Formula  Symmetry  Theory  Remark  Result
Sr4As2O  I4/mmm  ML-r²SCAN and r²SCAN+rVV10  -  static dielectric constant 29.7
Na2InMoF8  Cmmm  ML-r²SCAN+U  -  electron effective mass m* 0.69 m₀
R-3m AgScO2(0001) on Pnma La2TiO5(100)  -  ML-r²SCAN+rVV10 with HSE06 band edges  -  hole barrier from AgScO2 into La2TiO5 1.37 eV
In0.375Al0.625As0.375Sb0.625/In0.625Ga0.375As on GaSb(001)  -  ML-HSE06 with spin–orbit coupling  this method failed a lab check  hole barrier from In0.375Al0.625As0.375Sb0.625 into In0.625Ga0.375As 0.04 eV